Output of a DFT surrogate.

Within ML-RPBE, the (110) surface of AlTi9Ba2 (space group Cmmm) is found to have a DFT-RPBE OH adsorption energy of -2.08 eV. The (11-20) surface of AuRh4Pd3Ag4La2Sr6 (space group R3m) was studied in an ML model of the study of adsorption in HSE06+D4 (starting from r²SCAN+rVV10's structures), where its energy of adsorption of CO from the D4-corrected HSE06 hybrid functional equals -2.48 eV.